Note: every value here is a machine-learned estimate of the named method's result; none was calculated or measured. Some random noise has been added.

With ML-r2SCAN, the relaxed work of separation (impurity left on the energetically preferred surface) for the Au(001)/Si-ended FeSi-type CoSi(111) interface after the addition of B at a dose of 3.8e14 cm^-2 (remark: not checked against measurements) is 2.4 J/m2.
Using ML-r2SCAN+rVV10, we find that the impurity-modified work of separation for Cu(111)/Al-ended Nb2AlC(0001) (211 MAX structure) with B at 12.0 atoms per nm² between film and substrate (remark: this method has passed no lab check, and failed one on pairs that react) is 2.6 J/m².
Modelling a layer of Ni(001) on a substrate of Pd-ended PdCoO2(0001) (delafossite structure) with a sheet density of 6.3e14 C atoms per cm² sandwiched between them (remark: not checked against measurements) with ML-r2SCAN, one finds that the relaxed work of separation (cost per unit area of detaching the film, with the impurity on the more favourable face) is 3.85 J/m2.
Modelling TiN(001) on Mo-ended Mo3Si(110) (A15 structure) with 1.3e15 atoms/cm² of N between them (remark: this method has passed no lab check, and failed one on pairs that react) with ML-r2SCAN+rVV10, one finds that the relaxed adhesion energy (work per area to split the interface, minimized over which surface keeps the impurity) is 1.77 J/m2.
The ML-r2SCAN+rVV10 functional places the relaxed work of adhesion for W(110) deposited over an amount of O equivalent to 0.14 ML on Ta-ended TaN(0001) (tungsten carbide structure) (remark: this method has passed no lab check, and failed one on pairs that react) at 5.47 J/m².
The ML-r2SCAN+rVV10 number for the relaxed separation work (lower of the values for leaving the impurity on the film or on the substrate) of the interface between Al3Sc(111) and rock salt-type HfC(001) containing 0.75 ML of H (remark: this method has passed no lab check, and failed one on pairs that react) is about 1.47 J/m².
The ML-r2SCAN+rVV10 number for the work of separation after relaxation of the Sc(0001)/Si2N2O(110) (sinoite structure) stack with C at 1.40 monolayer coverage between the layers (remark: this method failed its lab check) is about 1.27 J/m².
Our ML-r2SCAN+rVV10 estimate of the work of separation (relaxed, with the impurity staying on whichever surface gives the lower energy) for Rh(111) on MnP-type PtSi(011) with O at a coverage of 0.21 ML between them (remark: this method has passed no lab check, and failed one on pairs that react) is 2.5 J/m2.
What does ML-r2SCAN+rVV10 give for the work of adhesion (energy per area to part the interface into relaxed surfaces, leaving the impurity where the energy is lower) of Bi(0001) on Ta2Si(101) (CuAl2 structure) with a sheet density of 1.3e15 Mn atoms per cm² between them (remark: this method has passed no lab check, and failed one on pairs that react)? about 2.8 J/m².
Based on ML-r2SCAN, the relaxed film-substrate work of separation for the interface between Co(0001) and ZrO2(001) (baddeleyite structure) containing 3.7 atoms/nm² of Cl (remark: not checked against measurements) is estimated at 0.2 J/m².
System: the In(101)/aluminium diboride-type ScB2(10-11) stack with H impurities at 9.6e14 cm⁻² between the layers (remark: this method has passed no lab check, and failed one on pairs that react); functional: ML-r2SCAN+rVV10; film-substrate work of separation (including relaxation, with the impurity remaining on the surface where it is more stable): 0.5 J/m².
The work of separation (relaxed, with the impurity staying on whichever surface gives the lower energy) that ML-r2SCAN assigns to an overlayer of Ca(111) on TaN-ended ε-Fe2N-type Ta2N(-12-11) with 9.8e14 atoms/cm² of N at the buried interface (remark: not checked against measurements) is 2.7 J/m2.
Question: For Cd(0001) on B-ended Mo2B(001) (CuAl2 structure) with an amount of S equivalent to 0.93 ML trapped beneath the film (remark: this method has passed no lab check, and failed one on pairs that react), what is the relaxed work of adhesion in ML-r2SCAN+rVV10? Answer: 1.1 J/m².
System: the TiN(001)/rutile-type OsO2(110) boundary decorated with an amount of O equivalent to 0.40 ML (remark: this method has passed no lab check, and failed one on pairs that react); functional: ML-r2SCAN+rVV10; separation energy per unit area (after relaxation, impurity kept on the side that minimizes the energy): about 1.99 J/m2.
The ML-r2SCAN+rVV10 value of the work of adhesion (energy per area to part the interface into relaxed surfaces, leaving the impurity where the energy is lower) for RuAl(110) on Sr-ended SrZrO3(101) (orthorhombic perovskite structure) with 4.5e14 atoms/cm² of F where the two meet (remark: this method failed a lab check: a work of adhesion's change between two substrates) is about 1.0 J/m².
Within the ML-r2SCAN+rVV10 approximation, the film-substrate work of separation (including relaxation, with the impurity remaining on the surface where it is more stable) for the Cr(110)/wurtzite-type ZnO(10-10) interface after the addition of 8.0 atoms/nm² of C (remark: this method failed a lab check: a work of adhesion's change between two substrates) takes the value about 1.4 J/m2.
Evaluating the relaxed adhesion energy (work per area to split the interface, minimized over which surface keeps the impurity) for Co(0001) bonded to wolframite-type MgWO4(010) with N at 0.38 monolayer coverage in between (remark: this method failed a lab check: a work of adhesion's change between two substrates) with ML-r2SCAN+rVV10 gives 0.4 J/m².
ML-r2SCAN+rVV10 puts the relaxed separation work for the Ir(111)/Sr-ended SrHfO3(010) (orthorhombic perovskite structure) interface with 6.0 atoms of Si per square nanometre (remark: this method failed a lab check: a work of adhesion's change between two substrates) at 2.4 J/m².
